Ag3Mo3O9(AsO4) (P-1) by ML-HSE06 → energy of formation -1.40 eV per atom
Ti₂HgSrO₆ (Cmcm) by ML-r2SCANh → electronic permittivity 5.74
ZrS₂ (zirconium disulfide) (R3̄m), F at the S position (F_{S}), at the chemical potential limit most favorable to the defect by ML-r2SCAN+rVV10 with HSE06 band edges (remark: further charges may be stable) → formation energy with Fermi level in mid gap 0.19 eV
PtZn (P213), Zn migration by the interstitial mechanism, path: the easiest by ML-r2SCAN on a learned potential's paths → migration barrier 0.22 eV
film of CdZnTe₂(100) [zincblende (110)] on SiO₂(100) (P4₁2₁2) by ML-r2SCAN+rVV10 with HSE06 band edges → valence offset (film less substrate) 3.40 eV
AlGaAs (Al fraction 0.4375)/Al₀.₁₂₅Ga₀.₈₇₅As₀.₉₃₇₅P₀.₀₆₂₅ heterostructure, coherently strained to (001)-oriented InP by ML-HSE06 + spin-orbit coupling (remark: this method failed a lab check) → electron barrier from the first layer into the second -0.29 eV
ZnTi₄B₄ (Cmcm) by ML-PBEsol → shear modulus 156 GPa
C₃H₂O₄ (P4₁2₁2) by ML-r2SCAN+rVV10 → mean electron mass 8.9 electron masses